Machine-learning estimates, not calculations

ML-estimated r2SCAN+rVV10 predicts that tetragonal SrZnF4 (112) covered by cubic CaF2 (111) has a work of separation of 1.19 J/m².

ML-estimated r2SCAN+rVV10 gives hexagonal AlN (11-20) covered by cubic ScRh3 (111) (remark: this method failed a lab check: work of separation) a work of separation of 2.58 J/m².

ML-estimated r2SCAN+rVV10 gives Pnma Sb2Se3(100) on R-3m NaErS2(10-14) a work of separation of 0.29 J/m².

ML-estimated r2SCAN+rVV10 gives orthorhombic SrSn (111) covered by cubic Pt (110) a work of separation of 3.41 J/m².

ML-estimated r2SCAN+rVV10 gives cubic TmMg (110) covered by tetragonal TiAl3 (001) a work of separation of 2.74 J/m².

ML-estimated r2SCAN+rVV10 predicts that Ga (010) on B-terminated aluminium diboride-type TiB2 (0001) (remark: this method has passed no lab check, and failed one on pairs that react) has a work of separation of 3.02 J/m².

ML-estimated r2SCAN+rVV10 predicts that hexagonal Hf5Ge3 (10-10) covered by tetragonal FePt (001) has a work of separation of 4.74 J/m².

ML-estimated r2SCAN+rVV10 predicts that cubic SrHg (110) covered by orthorhombic Y3Ge5 (011) has a work of separation of 1.73 J/m².